# Neural-network predictions for possibly hypothetical materials (not calculations)

Si<sub>0.46</sub>B<sub>0.42</sub>Y<sub>0.12</sub>O<sub>1.73</sub> glass was studied in ML-r2SCAN+rVV10 (remark: a learned potential made the glass), where its mass density equals 2.52 g cm⁻³. Al<sub>0.81</sub>Zr<sub>0.19</sub>O<sub>1.595</sub> glass was studied in ML-r2SCAN+rVV10 (remark: a learned potential made the glass), where its elastic modulus equals 154 GPa. Within ML-HSE06 hybrid DFT, CaSbO2Br in P21/m is found to have a predicted band gap E<sub>g</sub> of 4.05 eV. TaO<sub>2</sub>(110) (P4<sub>2</sub>/mnm) on top of CuScS<sub>2</sub>(11-20) (P3m1) was studied in ML-r2SCAN+rVV10 (remark: this method failed a lab check), where its work of separation equals 1.08 J m-2. a Zr<sub>2</sub>Ag contact on ZnO(0001) was studied in ML-r2SCAN with HSE06 band edges (remark: this method failed a lab check), where its barrier height Φ<sub>Bn</sub> equals -0.34 eV. Within ML-HSE06 with spin–orbit coupling, InAs/In0.4375Al0.1875Ga0.375As0.375P0.625 on GaSb(001) (remark: this method failed a lab check) is found to have an electron barrier from InAs into In<sub>0.4375</sub>Al<sub>0.1875</sub>Ga<sub>0.375</sub>As<sub>0.375</sub>P<sub>0.625</sub> of 0.54 eV. the junction between GaAs<sub>1−x</sub>P<sub>x</sub> (x = 0.75) and AlAs<sub>1−x</sub>P<sub>x</sub> (x = 0.1875) grown on In<sub>0.75</sub>Al<sub>0.25</sub>As(001) was studied in ML-HSE06 with spin–orbit coupling (remark: this method failed a lab check), where its electron barrier from GaAs<sub>0.25</sub>P<sub>0.75</sub> into AlAs<sub>0.8125</sub>P<sub>0.1875</sub> equals 0.18 eV. MgCr<sub>3</sub>Mo<sub>6</sub>O<sub>24</sub> in R3 was studied in ML-r2SCAN+U, where its CBM effective mass equals 17.1 m₀. Sr<sub>2</sub>AlGe<sub>3</sub>Pd<sub>3</sub>Pt in P-4m2 was studied in ML-r2SCAN meta-GGA, where its bulk elastic modulus equals 97 GPa. a Be contact on GaAs(110) was studied in ML-r2SCAN meta-GGA, where its interface energy per unit area equals 1.78 J m-2. OsHf<sub>4</sub>N(100) surface in I4<sub>1</sub>md was studied in ML-r2SCAN meta-GGA, where its work function equals 3.51 eV. Within ML-r2SCAN meta-GGA, Tm<sub>2</sub>PtSr in P2/m is found to have a bare plasma frequency ω<sub>pl</sub> of 2.48 eV. amorphous Te47In44Sn9 oxide was studied in ML-r2SCAN with HSE06's shift (remark: a learned potential made the glass; this method failed a lab check), where its predicted Tauc-plot optical bandgap equals 3.29 eV. Al on Mg's site in CaMgSi in Pnma was studied in ML-HSE06 hybrid DFT (remark: further charges may be stable), where its (+/0) charge transition level above the VBM equals 0.27 eV. The (10-17) surface of Mg2Pd3In2 in R-3m was studied in ML-r2SCAN meta-GGA, where its work function equals 4.08 eV. SnCa<sub>3</sub>N<sub>3</sub> in R-3 was studied in ML-r2SCAN meta-GGA, where its predicted band gap E<sub>g</sub> equals 0.99 eV. Cr<sub>5</sub>O<sub>14</sub>F<sub>2</sub>(010) surface in Cm was studied in ML-r2SCAN+rVV10, where its ionization potential (IP) equals 8.73 eV. CaNa<sub>3</sub>Cs<sub>3</sub>Br<sub>8</sub> in R-3m was studied in ML-r2SCAN+rVV10, where its CBM effective mass equals 0.40 m₀. amorphous Ta86Al8Zr6 oxide was studied in ML-r2SCAN+rVV10 (remark: a learned potential made the glass), where its formation energy per atom equals -3.07 eV per atom. Within ML-DFT (PBEsol), OsCa<sub>4</sub>N<sub>4</sub> in P-1 is found to have a room-temperature resistivity of 186 micro-ohm cm. Within an ML model of a dielectric-dependent hybrid with spin–orbit coupling, the junction between β-Al<sub>1.25</sub>In<sub>0.25</sub>Ga<sub>0.5</sub>O<sub>3</sub> and β-Al<sub>1.25</sub>In<sub>0.5</sub>Ga<sub>0.25</sub>O<sub>3</sub> grown on β-Al<sub>0.25</sub>Ga<sub>1.75</sub>O<sub>3</sub>(001) (remark: this method failed a lab check) is found to have a hole barrier from β-Al<sub>1.25</sub>In<sub>0.25</sub>Ga<sub>0.5</sub>O<sub>3</sub> into β-Al<sub>1.25</sub>In<sub>0.5</sub>Ga<sub>0.25</sub>O<sub>3</sub> of -0.14 eV. CdP<sub>2</sub>(100) (Pna2<sub>1</sub>) on top of LiF(100) (Fm-3m) was studied in ML-r2SCAN+rVV10 (remark: this method failed a lab check), where its work of separation equals 0.29 J m-2. Within ML-r2SCAN meta-GGA, Ta<sub>6</sub>GeSb in Pm-3 is found to have a bare plasma frequency ω<sub>pl</sub> of 3.52 eV. Within ML-r2SCAN meta-GGA, zinc germanium nitride(100) surface in Pna2<sub>1</sub> is found to have an ionization potential (IP) of 5.55 eV. Antisite selenium on the indium sublattice in TiIn<sub>2</sub>Se<sub>5</sub> in C2/m was studied in ML-r2SCAN+rVV10 with HSE06 band edges (remark: further charges may be stable), where its acceptor ionization energy (0/-) equals 0.49 eV. In0.3125Al0.6875As0.6875Sb0.3125/Cd0.25Mg0.75S0.6875Se0.3125 on InP(001) was studied in ML-HSE06 with spin–orbit coupling (remark: this method failed a lab check), where its hole barrier from In<sub>0.3125</sub>Al<sub>0.6875</sub>As<sub>0.6875</sub>Sb<sub>0.3125</sub> into Cd<sub>0.25</sub>Mg<sub>0.75</sub>S<sub>0.6875</sub>Se<sub>0.3125</sub> equals 1.95 eV. Within an ML model of the study of adsorption in HSE06 (starting from r2SCAN's structures), Pd<sub>6</sub>Fe<sub>2</sub>Al<sub>29</sub>Mg<sub>2</sub>Li<sub>2</sub>(11-20) surface in P-6m2 is found to have a HSE06 adsorption energy of H of -0.45 eV. A neutral oxygen vacancy defect in cubic Ti<sub>3</sub>Zn<sub>2</sub>O<sub>8</sub> (O-rich conditions) was studied in ML-r2SCAN meta-GGA, where its ΔE<sub>f</sub> equals 5.21 eV. Within ML-r2SCAN+rVV10, Rh<sub>2</sub>ThP in Pna2<sub>1</sub> is found to have a formation enthalpy of -1.18 eV per atom. Within ML-r2SCAN and r2SCAN+rVV10, Cu2BeSiO4 in I-42m is found to have an ε(0) of 8.7. germanium dioxide(11-20) surface in P6<sub>3</sub>/mmc was studied in ML-r2SCAN meta-GGA, where its ionization potential (IP) equals 8.05 eV. Within ML-HSE06 with spin–orbit coupling, the junction between In<sub>0.5</sub>Al<sub>0.3125</sub>Ga<sub>0.1875</sub>As and Al<sub>x</sub>Ga<sub>1−x</sub>As (x = 0.375) grown on InP(001) (remark: this method failed a lab check) is found to have an electron barrier from In<sub>0.5</sub>Al<sub>0.3125</sub>Ga<sub>0.1875</sub>As into Al<sub>0.375</sub>Ga<sub>0.625</sub>As of 0.26 eV.